Estimated by a model fitted to DFT

crystal, theory, work of separation [J/m²]
PdCoO₂ (0001) on top of Nb₃Al₂C (100), ML-r²SCAN+rVV10, 5.09